ML-r2SCAN+rVV10 predicts that melt-quenched amorphous Ge44As35Sb21 (remark: a learned potential made the glass) has a formation energy of 0.1 eV/atom. ML-r²SCAN gives melt-quenched amorphous S56Te44 (remark: a learned potential made the glass) a static dielectric constant of 19. ML-r²SCAN gives InRh5Zn4 (space group P4/mmm, tetragonal) a bulk modulus of 191 GPa. ML-r2SCAN+rVV10 predicts that cubic MgAl2O4 (100) grown on hexagonal Ru (0001) (remark: this method failed a lab check) has a work of separation of 2.3 J/m². ML-r2SCAN+rVV10 with HSE06 band edges gives a F-on-Se substitution in S2Se2TiW (space group P-6m2, hexagonal) (in the growth that favours it most) (remark: further charges may be stable) a formation energy with Fermi level in mid gap of 1.0 eV. ML-r²SCAN gives BBaF2GaO3 (space group P-62c, hexagonal) a hole mass of 8 m_e. ML-r2SCAN+rVV10 with HSE06 band edges gives CaO (001) covered by Ru (0001) an electron barrier of 2.8 eV. ML-r2SCAN+rVV10 gives melt-quenched amorphous Ta2O5-Nb2O5-B2O3 (38 mol% Nb2O5 and 21 mol% B2O3, balance Ta2O5) (remark: a learned potential made the glass) a formation energy of -2.8 eV/atom.